- Cu₃Ge [No. 59], (0 1 0) surface plane: an ML model of the study of adsorption in HSE06+D4 (starting from r²SCAN's structures) adsorption energy of sulfur from HSE06 with the D4 dispersion correction -1.0 eV
- SrBa₂Te₃ [No. 15], (1 0 0) surface plane: an ML model of the study of adsorption in HSE06 (starting from r²SCAN's structures) HSE06 adsorption energy of OH 0.9 eV
- Ir₉Ta₂Ti [No. 123], (1 0 1) surface plane: an ML model of the study of adsorption in HSE06 (starting from r²SCAN's structures) O adsorption energy (HSE06) -0.7 eV
- Pd₂Ni₃Se₈ [No. 12], (1 1 -1) surface plane: ML-r2SCAN meta-GGA meta-GGA (r2SCAN) adsorption energy for *S 0.3 eV
- InNaSb₄ [No. 22], (0 1 1) surface plane: ML-RPBE DFT (RPBE) adsorption energy for Cl* -0.7 eV
- FeNiO₃ [No. 146], (10-14) surface plane: an ML model of the study of adsorption in HSE06+D4 (starting from r²SCAN's structures) adsorption energy of hydrogen from HSE06 with the D4 dispersion correction -1.9 eV
- BeSiAs2 [P-4m2], (114) surface: ML-RPBE RPBE-calculated adsorption energy E_ads for NH₂ -0.5 eV
- SnNiMgS₄ [No. 95], (0 0 1) surface plane: an ML model of the study of adsorption in HSE06+D4 (starting from r²SCAN's structures) adsorption energy of hydrogen from HSE06 with the D4 dispersion correction -0.3 eV
- Fe₁₂Zr₂As₇ [No. 6], (1 1 -1) surface plane: ML-r2SCAN meta-GGA meta-GGA (r2SCAN) adsorption energy for *O -1.4 eV
- AlP [No. 155], (10-11) surface plane: an ML model of the study of adsorption in HSE06 (starting from r²SCAN's structures) H adsorption energy (HSE06) 0.2 eV
- CoAu [Imma], (1110) surface: ML-BEEF-vdW, on RPBE's structures ΔE_ads of H* (DFT, BEEF-vdW) -0.1 eV
- AlPt₄Pd₄ [No. 139], (1 0 0) surface plane: ML-r2SCAN meta-GGA meta-GGA (r2SCAN) adsorption energy for *O 0.6 eV
- Mg3Ni2Al9 [Immm], (013) surface: ML-RPBE DFT (RPBE) adsorption energy for O* -1.9 eV
- Ga₂BaGe₂ [No. 164], (10-13) surface plane: ML-RPBE DFT (RPBE) adsorption energy for N* 0.4 eV
- CuNiTi₆ [No. 139], (1 1 4) surface plane: ML-RPBE DFT (RPBE) adsorption energy for O* -3.1 eV
- Au4Sn3 [I-43d], (110) surface: ML-r2SCAN meta-GGA meta-GGA (r2SCAN) adsorption energy for *H 0.1 eV
- ZnCs₄Sb₂ [No. 166], (10-17) surface plane: ML-RPBE DFT (RPBE) adsorption energy for H* 0.5 eV
- Al₄SmNd₃O₁₂ [No. 2], (0 1 2) surface plane: ML-r2SCAN meta-GGA meta-GGA (r2SCAN) adsorption energy for *Cl -0.1 eV
- SnSrO₃ [No. 62], (0 0 1) surface plane: an ML model of the study of adsorption in HSE06+D4 (starting from r²SCAN's structures) adsorption energy of sulfur from HSE06 with the D4 dispersion correction -0.1 eV
- AlNiOs₂ [No. 82], (1 0 0) surface plane: ML-r2SCAN meta-GGA meta-GGA (r2SCAN) adsorption energy for *S -2.4 eV
- Sr3Ga4Sn2 [C2/m], (11-2) surface: ML-r2SCAN meta-GGA meta-GGA (r2SCAN) adsorption energy for *N -0.1 eV
- SnScLi [No. 2], (1 0 -1) surface plane: ML-r2SCAN meta-GGA meta-GGA (r2SCAN) adsorption energy for *F -2.5 eV
- CuNbTe2 [P21/m], (10-1) surface: ML-RPBE DFT (RPBE) adsorption energy for H* 0.3 eV
- Al₆Te₆Se₂S [No. 2], (1 1 0) surface plane: ML-RPBE RPBE-calculated adsorption energy E_ads for COOH -0.3 eV
- SnRu₂Y₅ [No. 140], (2 1 1) surface plane: an ML model of the study of adsorption in HSE06 (starting from r²SCAN's structures) HSE06 adsorption energy of CO -2.6 eV
- Ti₆Sc₂N₇ [No. 225], (1 0 0) surface plane: ML-RPBE DFT (RPBE) adsorption energy for O* -2.5 eV
- RhSn₃Ti₁₂Mg [No. 1], (0 1 0) surface plane: ML-RPBE RPBE-calculated adsorption energy E_ads for CO -2.8 eV
- AlPt₃Co₄ [No. 123], (1 0 4) surface plane: ML-RPBE DFT (RPBE) adsorption energy for O* -0.1 eV
- IrNi₄₀CuTe₃₂ [No. 6], (0 0 1) surface plane: ML-r2SCAN meta-GGA ΔE_CO* (r2SCAN) -0.9 eV
- BiTa2S7 [P21/m], (001) surface: ML-RPBE DFT (RPBE) adsorption energy for N* 1.5 eV
- Ag₃Zn₄Al₂Th₃ [No. 157], (11-20) surface plane: ML-RPBE DFT (RPBE) adsorption energy for N* -1.9 eV
- CoGe₂ [No. 225], (1 1 0) surface plane: ML-RPBE DFT (RPBE) adsorption energy for H* -0.1 eV